In place of calculations or measurements, all entries below give a machine-learned model's estimate of what the named method would yield. Some random noise has been added.

Applied to the Ag(111)/Ta-ended TaN(0001) (tungsten carbide structure) boundary decorated with C at a dose of 1.2e15 cm^-2 (remark: this method has passed no lab check, and failed one on pairs that react), ML-estimated r2SCAN+rVV10 gives the impurity-modified work of separation as 1.12 J/m².
The ML-estimated HSE06 functional places the pair binding energy (energy of the isolated neutral defects minus that of the neutral pair) for a single Ta adatom as a nearest neighbour of the Ba_Mo substitutional defect in monolayer MoS2 at 7.14 eV.
For reference, the ML-estimated HSE06 pair binding energy (energy of the isolated neutral defects minus that of the neutral pair) for the nearest-neighbour configuration of Au occupying one Mo site and substitutional Te on the S site in monolayer MoS2 is 0.9 eV.
Within the ML-estimated r2SCAN approximation, the minimum segregation energy (interface minus semiconductor interior, at the most favourable site) for C occupying one Ge site placed at the Ni3Ge (Cu3Au type)-on-Ge(001) interface (remark: an idealized interface) takes the value -1.8 eV.
For a complex of the P-on-As substitution and Sn substituting for Ga at nearest-neighbour separation in GaAs, we find the ML-estimated HSE06 complex binding energy (sum of the two neutral formation energies minus that of the neutral pair) to be 0.68 eV.
According to ML-estimated HSE06, the pair binding energy (neutral charge states, negative if unbound) for the nearest-neighbour configuration of the Zr_Ge substitutional defect and one Al atom in place of a host Si atom in SiGe equals 0.66 eV.
In ML-estimated HSE06, the incremental interstitial binding energy associated with the defect in silicon made by adding the Zr_i defect to the S4V cluster (remark: all defects neutral) is 1.9 eV.
